| formula | symmetry | functional | electron effective mass [m_e] |
|---|---|---|---|
| BaTeF₆ | No. 14 | ML-r²SCAN | 2.7 |
| ThAg₂Cs₂Te₄ | No. 12 | ML-r2SCAN+rVV10 | 0.6 |
| C₆H₁₄Nb₂N₂O₁₀P₂ | No. 53 | ML-r2SCAN+rVV10 | 6 |
| RbCoF3 | Cmcm | ML-r2SCAN+U | 29 |
| PuYAg₂Te₄ | No. 26 | ML-r2SCAN+rVV10 | 10 |
| GeOHBr | No. 12 | ML-r2SCAN+rVV10 | 0.5 |
| In₂Ca₂BaAs₄ | No. 12 | ML-r2SCAN+rVV10 | 0.3 |
| RhScLiSb | No. 216 | ML-r²SCAN | 1.4 |